Approximate values from a learned model.

We ran ML-r²SCAN+rVV10 on cubic AlAs(110) covered by hexagonal BaAgSb(0001) (remark: this method failed a lab check) and found that its interfacial work of separation is 0.50 J/m^2.